Estimates from a network trained on simulations for known or invented materials (not simulated directly)

At the ML-r²SCAN+rVV10 level, melt-quenched amorphous Ge13Te56Se31 (remark: a learned potential made the glass) shows a Young's modulus of 17.3 GPa.
At the ML-RPBE level, a (10-1) slab of Cu13 Ga5 [No. 12] shows an adsorption energy of H by RPBE of -0.10 eV.
At the ML-r²SCAN+U level, Ge1 Na2 O5 V1 [No. 106] (remark: without LO-TO splitting) shows a top optical phonon of 929 cm-1.
According to ML-r²SCAN+rVV10, melt-quenched amorphous 27.4Y2O3-51.9SiO2-11.9La2O3-8.9In2O3 (mol%) (remark: a learned potential made the glass) has a formation energy of -3.33 eV/atom.